These calculated values have been blurred a little, so none is exact.

Here the segregation energy relative to bulk germanium for nitrogen occupying the germanium site at the interface of GaAs grown on (110)-oriented germanium (1.46×10¹⁴ per cm²) is given by approximate r²SCAN as -0.28 eV.
Approximate r²SCAN predicts the energy for As-site substitution in the GaAs interior with respect to the main interfacial site for the Al0.25Ga0.75As/GaAs(001) heterostructure with an interfacial As atom replaced by Bi (1.56×10¹⁴ per cm²) to be -0.04 eV.
For a system consisting of oxygen-site nitrogen adjacent to yttrium-site hafnium in cubic Y2O3 (Ia-3) (remark: Hf_Y–N_O(+5) may not be converged), the approximate PBE0 (5+/3+) charge transition level above the VBM is 1.75 eV.
The conduction band offset of GaSb with respect to In0.5625Ga0.4375As0.125Sb0.875 that approximate HSE06 + SOC assigns to the In0.5625Ga0.4375As0.125Sb0.875–gallium antimonide heterointerface, strained to InAs (110) is about 0.2 eV.
For migration of the titanium interstitial in β-Ga2O3 (q=+2) (remark: In r2SCAN a form with the displaced host atom further from the guest, or the host further rearranged, lies up to 0.2 eV below the lowest compact form; In r2SCAN, at the highest saddle, a mostly filled level lies 0.21 eV above the host's conduction edge, so with that method's gap the defect may not hold this charge there; The program warned of excitonic_instability at the lowest form or on the highest hop, so an electronic state may not be the lowest; At the highest saddle the closed shell isn't the lowest electronic state), we find the approximate r²SCAN upper limit of the migration energy within the (1 0 0) plane to be about 1.76 eV.
With the approximate r²SCAN functional, the segregation energy relative to bulk silicon for Sb replacing Ge or Si at the interface between Si0.5Ge0.5 and the Si(110) substrate (1.19×10¹⁴ per cm²) (remark: the alloy is an ordered stand-in) works out to 0.00 eV.
Turning to hexagonal silicon nitride (10-10) deposited on B1 magnesium oxide (100), the approximate r2SCAN+rVV10 with HSE06 band edges valence band offset of Si3N4 with respect to MgO amounts to 1.8 eV.
Q: What is the approximate r²SCAN lowest total energy found for defects 4.56 Å apart minus that of the nearest pair in the +1 charge state for zinc-site tin adjacent to zinc-site copper in wurtzite ZnO? A: about 0.53 eV.
The E_b (energy cost of separating the pair) for E_F = E_v + E_g/2 that approximate HSE06 assigns to an interstitial lithium atom adjacent to a tin substitutional in alpha-Ge is about -0.10 eV.
For the (-/2-) charge transition level above the VBM for In on Hf's site next to Si on Hf's site in monoclinic HfO2 (P21/c) (remark: some electrons of In_Hf–Si_Hf(-2) may be the host's own), the approximate PBE0 value is about 5.19 eV.
For monoclinic yttrium tantalate (001) deposited on wurtzite-derived Zn2PN3(100), the valence band offset of YTaO4 with respect to Zn2PN3 at the approximate r2SCAN+rVV10 with HSE06 band edges level of theory is -1.43 eV.
With approximate HSE06, the E_b (energy cost of separating the pair) for n-type limit, E_F = E_c for Al on Hf's site next to Si on Hf's site in monoclinic HfO2 (P21/c) (remark: some electrons of Al_Hf–Si_Hf(-3) may be the host's own; some electrons of Si_Hf(-2) may be the host's own) is -0.11 eV.
Q: What is the approximate PBE0 E_b (energy cost of separating the pair) for (Al_Hf–Ta_Hf)[-] formed from Al_Hf[-] + Ta_Hf[0] for hafnium-site tantalum adjacent to hafnium-site aluminum in HfO2 (Pca2_1)? A: 0.45 eV.
